Rough figures, taken from calculations and perturbed at random.

The approximate r2SCAN+rVV10 with HSE06 band edges number for the conduction band offset E_c(SrSnO3) − E_c(BP) of the SrSnO3(001)/BP(110) heterojunction is about -1.13 eV.
The short answer is that the approximate r2SCAN+rVV10 with HSE06 band edges conduction band offset E_c(InGa3N4) − E_c(AlP) for Cm InGa3N4(010) [wurtzite (11-20)] on F-43m AlP(100) is -0.91 eV.
The predicted conduction band offset E_c(Ca2Sn) − E_c(MgS) for the Ca2Sn(001)/MgS(100) heterojunction, using approximate r2SCAN+rVV10 with HSE06 band edges, is about -0.5 eV.
With approximate r2SCAN+rVV10 with HSE06 band edges, the conduction band offset E_c(ScF3) − E_c(PrSF) for the ScF3(100)/PrSF(001) heterojunction (remark: 4f levels left out) is 3.38 eV.
System: P3121 Te(10-10) on Fd-3m MgAl2O4(100); functional: approximate r2SCAN+rVV10 with HSE06 band edges; conduction band offset E_c(Te) − E_c(MgAl2O4): -2.37 eV.
For a system consisting of P-4m2 CdZnTe2(100) [zincblende (110)] on Pmn21 AgCd2GaS4(100), the approximate r2SCAN+rVV10 with HSE06 band edges conduction band offset E_c(CdZnTe2) − E_c(AgCd2GaS4) is 0.41 eV.
Approximate r2SCAN+rVV10 with HSE06 band edges puts the conduction band offset E_c(ZnSiAs2) − E_c(InS) for the ZnSiAs2(110)/InS(100) heterojunction at about 1.94 eV.
Property: conduction band offset E_c(ZnAs2) − E_c(SbI3); system: P21/c ZnAs2(100) on R-3 SbI3(01-12); approximate r2SCAN+rVV10 with HSE06 band edges value: about 0.30 eV.
Q: What is the approximate r2SCAN+rVV10 with HSE06 band edges conduction band offset E_c(CrSi2) − E_c(CuInTe2) for P6222 CrSi2(10-10) on I-42d CuInTe2(110)? A: about 0.48 eV.
The short answer is that the approximate r2SCAN+rVV10 with HSE06 band edges conduction band offset E_c(BN) − E_c(InGaSb2) for the hexagonal BN(0001)/InGaSb2(100) [zincblende (110)] heterojunction is about 2.38 eV.
For the BaSnF6(11-20)/Sb2TeSe2(0001) heterojunction, the conduction band offset E_c(BaSnF6) − E_c(Sb2TeSe2) expected from approximate r2SCAN+rVV10 with HSE06 band edges is about 0.82 eV.
System: Pnma PrScO3(101) on Fm-3m RbH(100) (remark: 4f levels left out); functional: approximate r2SCAN+rVV10 with HSE06 band edges; conduction band offset E_c(PrScO3) − E_c(RbH): 1.01 eV.
The short answer is that the approximate r2SCAN+rVV10 with HSE06 band edges conduction band offset E_c(Ba5Nb4O15) − E_c(SrHBr) for the Ba5Nb4O15(0001)/SrHBr(001) heterojunction is about 0.7 eV.
Result for Fm-3m SnTe(110) on P-4m2 CdZnTe2(100) [zincblende (110)], approximate r2SCAN+rVV10 with HSE06 band edges level, conduction band offset E_c(SnTe) − E_c(CdZnTe2): about -0.3 eV.
